Estimates, from a fitted model

# ML-estimated bulk modulus B [gigapascals]; ML-estimated formation enthalpy [eV per atom]; ML-estimated modulus of rigidity [GPa]
Eu₃Fe₃Bi₂WO₁₅ = 120 -2.3 53
CsAs₃ = 12 -0.32 6.6
Gd₄C₃O₄ = 110 -2.4 44
Zn0.74Fe0.18Mg0.08Al1.85V0.15O4 = 200 -3.0 90
ZnIn₃BiTe₇ = 29 -0.38 14
Bi(ClO₃)₃ = 25 -0.25 12
Ni₂Mo₃C₀.₈₁N₀.₁₉ = 320 -0.14 130
Li₀.₉₉Ce₀.₀₁Si = 50 -0.20 35